# Predictions of a model fitted to DFT for real and hypothetical materials (not calculations)

Task: estimate the ML-r²SCAN+rVV10 with HSE06 band edges result for Al4CO4(110) [Cmc2_1] with a PtGe(001) [Pnma] overlayer, lattice match 2 (remark: this method failed a lab check).
Answer: electron barrier 2.64 eV

Task: estimate the ML-HSE06 result for rhombohedral Rb3B6O10Br in R3m, rhombohedral.
Answer: electronic permittivity 2.48

Task: estimate the ML-r²SCAN+rVV10 with HSE06 band edges result for Bi2Te3(0001) [R-3m] with a MoTe2(001) [P2_1/m] overlayer (remark: this method failed a lab check).
Answer: electron barrier -0.38 eV

Q: What does ML-r²SCAN with hybrid band edges give for a film of a-Sn0.8Ho0.2O1.9 on GaN (remark: a learned potential made the glass; this method failed a lab check; 4f levels left out)?
A: The electron barrier is -0.85 eV.

Task: estimate the ML-r²SCAN+rVV10 result for triclinic Sr2GaPSe5 in P-1, triclinic (remark: without LO-TO splitting).
Answer: highest zone-center phonon 404 cm⁻¹

Task: estimate the ML-r²SCAN with HSE06's shift result for a-Se0.64As0.19Sn0.13Si0.04 (remark: a learned potential made the glass; this method failed a lab check).
Answer: estimated Tauc gap 1.36 eV

Task: estimate the ML-r²SCAN with HSE06 band edges result for the V3B2/Ga2AsSb(001) contact (remark: this method failed a lab check).
Answer: electron barrier 0.15 eV

Task: estimate the ML-r²SCAN+rVV10 result for 1L-InSe contacted by Ag(111).
Answer: unrelaxed work of separation 0.59 J/m²

Task: estimate the ML-r2SCAN result for amorphous Ta40Ni28Al32 (remark: a learned potential made the glass).
Answer: formation energy -0.22 eV/atom

Task: estimate the ML-r2SCAN result for monoclinic intermetallic Zr6RhPd5 in C2/m, monoclinic.
Answer: plasma frequency 3.58 eV

Q: What does ML-r²SCAN+rVV10 give for cubic Tl2SeCl6 in F-43m, cubic (remark: without LO-TO splitting)?
A: The highest zone-center phonon is 297 cm⁻¹.

Q: What does ML-r²SCAN+rVV10 with HSE06 band edges give for Ba2OTe(001) [P4/nmm] with a FePt(001) [P4/mmm] overlayer (remark: this method failed a lab check)?
A: The electron barrier is 0.34 eV.

Q: What does ML-r²SCAN+rVV10 give for CuBSe2(101) [I-42d] covered by MoTe2(001) [P2_1/m] (remark: this method failed a lab check)?
A: The work of separation is 0.43 J/m².

Task: estimate the ML-r2SCAN result for a-Hf0.45Ca0.29Y0.19Zr0.07O1.61 (remark: a learned potential made the glass).
Answer: static dielectric constant 17.5

Task: estimate the ML-r²SCAN+rVV10 result for GaAs(111)B [F-43m] covered by TiRu(100) [Pm-3m] (remark: this method failed a lab check).
Answer: work of separation 3.67 J/m²

Task: estimate the ML-r2SCAN result for tetragonal intermetallic Sr5Fe4Ag in P4/mmm, tetragonal.
Answer: estimated band gap 0.00 eV